Estimates, from a fitted model

compound | ML-estimated Debye temperature [K]
KMn₂Co₂ = 243
V₂FeReO₆ = 471
EuIr₂Sn₂ = 188
TaCr₂S₄ = 319
Sc1.9Al0.1Ni2O5 = 594
Y₂Ga [Pnma, #62] = 276
Co0.51Ni0.34V2Se4 = 275
Tb₂Ni₂Pb = 219
NiBiSeS = 204
BaLi₁₃ = 255
Pt₀.₈Ru₀.₂Sn₄ = 223
LaCu₂Sn = 242
GaSi₂Ti₅ = 522
SrSn₀.₅₁Al₀.₄₉Ge = 254
AsAu₂ = 166
Zr2Si5Hg3 = 305